Rough figures, taken from calculations and perturbed at random.

Modelling F on O's site next to N on O's site in HfO2 (Pca21) with approximate HSE06, one finds that the transition level ε(0/2-) measured from the VBM is 5.37 eV.
Checked the approximate r2SCAN with HSE06 band edges Schottky barrier height for holes for crystalline HfWC2 on an a-Al2O3 substrate, interfacial oxygen 7 nm⁻² (remark: a learned potential made the glass; doubtful) and got about 3.6 eV.
In the case of Mo on W's site next to a vacancy of W in 2H-WS2 (P63/mmc) (remark: Mo_W–v_W(-3) may not be converged), the transition level ε(2-/3-) measured from the VBM from approximate HSE06 is 1.93 eV.
The short answer is that the approximate r2SCAN energy on the Si site in the first atomic layer of Si0.5Ge0.5 relative to the main interface site for an interfacial Be_Ge or Be_Si defect in the Si0.5Ge0.5/Si(111) heterostructure (at a coverage of 1.95 × 10¹⁴ atoms cm⁻²) (remark: the alloy is an ordered stand-in) is 0.0 eV.
For a system consisting of Sn_i diffusion in zinc monoxide (q=+4) (remark: r2SCAN's barrier changed by +0.32 eV from the smaller supercell to the larger, so it may not be converged in the cell's size; In r2SCAN another form that isn't compact lies up to 0.3 eV below the one that the barrier counts from), the approximate r2SCAN upper limit of the migration energy for three-dimensional diffusion is about 1.92 eV.
The partitioning energy (bulk In0.5Al0.5As minus bulk In0.5Ga0.5As) for manganese incorporated on aluminum, gallium or indium sites at the interface between In0.5Al0.5As and the In0.5Ga0.5As(001) substrate (at a coverage of 1.44 × 10¹⁴ atoms cm⁻²), according to approximate HSE06, is about 0.2 eV.
The approximate r2SCAN functional places the impurity segregation energy (interface minus bulk In0.5Al0.5P) for B in place of Al, Ga or In at the interface of In0.5Al0.5P on In0.5Ga0.5P(001) (0.78×10¹⁴ per cm²) at about -0.07 eV.
Our approximate HSE06 estimate of the transition level ε(1-/2-) measured from the VBM for W_Hf-C_O in monoclinic hafnium(IV) oxide (remark: C_O–W_Hf can rearrange into a lower defect) is about 5.3 eV.
Density functional theory with approximate r2SCAN puts the substitutional impurity energy on the indium site in the bulk region of InP, referenced to the principal interface site for Zn substituting for Al or In at the In0.5Al0.5As/InP(001) interface (at a coverage of 1.43 × 10¹⁴ atoms cm⁻²) at 0.09 eV.
Based on approximate r2SCAN with HSE06 band edges, the Schottky barrier height for electrons for Si (111) covered by Er5Si3 (remark: 4f levels left out) is estimated at 0.72 eV.
Note on vacancy-mediated Ta diffusion on the Ru sublattice in elemental ruthenium: vacancy formation energy (VFE) with approximate r2SCAN is about 2.89 eV.
For a system consisting of Hf migration by the interstitial mechanism in ZnO (P63mc, wurtzite, charge +4), the approximate HSE06 migration barrier in the (0 0 1) plane is about 1.99 eV.
For a system consisting of C on O's site next to Sr on Hf's site in HfO2 (Pca21), the approximate r2SCAN binding energy E_b ((C_O–Sr_Hf)⁰ formed from C_O²⁺ + Sr_Hf²⁻, energy released on pairing) is 2.05 eV.
We report the approximate r2SCAN+rVV10 with HSE06 band edges conduction band lineup (InP measured from Ba3MgNb2O9) for F-43m InP(110) on P-3m1 Ba3MgNb2O9(11-20) as about -0.45 eV.
For the conduction band lineup (LaScO3 measured from PbHfO3) for the interface of PbHfO3 with LaScO3, pseudomorphic on PbHfO3(001) (remark: this method failed a lab check: barrier for electrons), the approximate dielectric-dependent hybrid+SOC value is about 1.8 eV.
We consider rhombohedral RbLaO2 (10-14)/tetragonal CuAlS2 (110), for which the approximate r2SCAN+rVV10 with HSE06 band edges valence band lineup (RbLaO2 measured from CuAlS2) is -1.54 eV.
If approximate HSE06 is used for F_i diffusion in rutile titanium(IV) oxide (P42/mnm, q=-1) (remark: In r2SCAN a form with the displaced host atom further from the guest, or the host further rearranged, lies up to 0.2 eV below the lowest compact form), the resulting migration energy along [0 0 1] is 0.0 eV.
